Output of a DFT surrogate for materials that may not exist (not calculations).

ML-r²SCAN+U run on zirconium vanadium oxide (ZrV3O9) (space group Cc) finished: electron effective mass along c = 1.25 mₑ
ML-DFT-r2SCAN run on Y2Ta3Tl11Bi6O42 (space group C2/m) finished: modulus of elasticity in tension = 164 GPa
ML-r²SCAN + SOC run on I1 K2 Na1 Te2 (space group P6_3/mmc) finished: r2SCAN band gap with spin-orbit coupling = 0.89 eV
ML-r²SCAN+rVV10 run on lithium thallium indium chloride (Li2TlInCl6) (space group R-3) finished: electron effective mass along c = 1.11 mₑ